# Learned estimates of DFT results for materials that may not exist (not simulated directly)

crystal	space group	case	theory	remark	ionisation energy [eV]
tetragonal TlSr2NbO6	I4/m, #87	(110) surface plane	ML-r2SCAN	-	5.0
orthorhombic KBePO4	Pna21, #33	(100) surface plane	ML-r2SCAN	-	5.8
Cd3I2	Fddd	(010) surface	ML-r²SCAN+rVV10	-	5.3
ZnSeS4	P4/m	(210) surface	ML-r2SCAN	-	5.7
tetragonal InAtF2	P4/mbm, #127	(001) surface plane	ML-r2SCAN	-	6.4
monoclinic YThTiO4N	P21/c, #14	(100) surface plane	ML-r2SCAN	-	5.3
cubic SnV2O7	Pa-3, #205	(100) surface plane	ML-r2SCAN	-	8.8
tetragonal Ba2MnO4	I4/mmm, #139	(001) surface plane	ML-r2SCAN	-	3.0
monoclinic Ca5PbTe6	C2/m, #12	(001) surface plane	ML-r²SCAN+rVV10	-	4.8
rhombohedral LuInSe2	R-3m, #166	(0001) surface plane	ML-r²SCAN+rVV10	-	4.3
monoclinic Tb8SnPb3O16	P2/m, #10	(001) surface plane	ML-r²SCAN+rVV10	4f levels left out	4.6
trigonal HfGe3O8	P-3m1, #164	(0001) surface plane	ML-r2SCAN	-	8.6
monoclinic Al6TeO12	C2/m, #12	(201) surface plane	ML-r2SCAN	-	7.7
monoclinic NiAlSiN3	P21, #4	(101) surface plane	ML-r2SCAN	-	4.9
monoclinic C8H2O4Br4	C2/m, #12	(11-1) surface plane	ML-r²SCAN+rVV10	-	6.3
triclinic MoB2O6	P1, #1	(101) surface plane	ML-r2SCAN	-	8.4
monoclinic PbCa3Te6	C2/m, #12	(201) surface plane	ML-r2SCAN	-	4.9
monoclinic InGa2Te3	C2/m, #12	(110) surface plane	ML-r2SCAN	-	5.3
rhombohedral Cd3In2Se6	R3, #146	(11-20) surface plane	ML-r²SCAN+rVV10	-	6.0
triclinic Li6Fe2O7	P-1, #2	(100) surface plane	ML-r²SCAN+U	-	4.8
triclinic RaCa2Zr2Ta2O12	P-1, #2	(001) surface plane	ML-PBEsol	-	4.6
monoclinic Gd2Ni2O5	C2/c, #15	(100) surface plane	ML-r2SCAN	-	4.6
orthorhombic Zn3Te2Se	Imm2, #44	(101) surface plane	ML-r²SCAN+rVV10	-	5.6
monoclinic SnO2	C2/m, #12	(711) surface plane	ML-r2SCAN	-	7.6